Cu4Pd5Si in C2/m by ML-DFT-r2SCAN -> unscreened plasma energy of free electrons 5.15 eV
Ti4NiGa3 in P4/mmm by ML-DFT-r2SCAN -> unscreened plasma energy of free electrons 3.67 eV
Y6Mg3InBRh5 in P1 by ML-DFT-r2SCAN -> unscreened plasma energy of free electrons 2.47 eV
Zr4ZnGaC2 in P-6m2 by ML-DFT-r2SCAN -> unscreened plasma energy of free electrons 3.67 eV
Ca4Mg5RhAu6 in P3m1 by ML-DFT-r2SCAN -> unscreened plasma energy of free electrons 4.25 eV
LaAgZn in Imm2 by ML-DFT-r2SCAN -> unscreened plasma energy of free electrons 3.38 eV
Zr3Fe2Ru in P4/mmm by ML-DFT-r2SCAN -> unscreened plasma energy of free electrons 3.52 eV
Sr6GeN2 in C2/m by ML-r²SCAN+rVV10 -> unscreened plasma energy of free electrons 1.62 eV
Ca12MgCo6 in Im-3 by ML-DFT-r2SCAN -> unscreened plasma energy of free electrons 1.72 eV
La5Au4Ge in P4/mmm by ML-DFT-r2SCAN -> unscreened plasma energy of free electrons 3.83 eV
Cr4AlNi in F-43m by ML-DFT-r2SCAN -> unscreened plasma energy of free electrons 2.12 eV
Ag2Te2Se3 in P-1 by ML-r²SCAN+rVV10 -> unscreened plasma energy of free electrons 3.31 eV
LaInZnAu in Amm2 by ML-DFT-r2SCAN -> unscreened plasma energy of free electrons 3.88 eV
RaGa6 in P4/nbm by ML-DFT-r2SCAN -> unscreened plasma energy of free electrons 4.22 eV
Sr12Rh6Au in Im-3 by ML-DFT-r2SCAN -> unscreened plasma energy of free electrons 1.83 eV
La4Pd12Si in Im-3m by ML-DFT-r2SCAN -> unscreened plasma energy of free electrons 3.15 eV
V3NiSi7 in Amm2 by ML-DFT-r2SCAN -> unscreened plasma energy of free electrons 2.23 eV
Ni3Ga7 in Im-3m by ML-DFT-r2SCAN -> unscreened plasma energy of free electrons 4.92 eV
RhPtIn4 in P4/mmm by ML-DFT-r2SCAN -> unscreened plasma energy of free electrons 7.18 eV
WGa in P21/m by ML-DFT-r2SCAN -> unscreened plasma energy of free electrons 4.11 eV
In4Se3S2 in C2/m by ML-r²SCAN+rVV10 -> unscreened plasma energy of free electrons 3.79 eV
Y4ScN4 in I4/m by ML-DFT-r2SCAN -> unscreened plasma energy of free electrons 3.09 eV
La7Te8 in P4332 by ML-r²SCAN+rVV10 -> unscreened plasma energy of free electrons 2.63 eV
Y2CoNi3RuPt5 in P222 by ML-DFT-r2SCAN -> unscreened plasma energy of free electrons 3.34 eV